{"compound": "tetragonal BaTiO3(100) deposited on tetragonal HgCdTe2(100) [zincblende (110)]", "method": "ML-r2SCAN+rVV10 with HSE06 band edges", "VBO (BaTiO3 − HgCdTe2) [eV]": -2.53}
{"compound": "orthorhombic BaTiO3(100) deposited on rhombohedral Bi2Te3(0001)", "method": "ML-r2SCAN+rVV10 with HSE06 band edges", "VBO (BaTiO3 − Bi2Te3) [eV]": -1.61}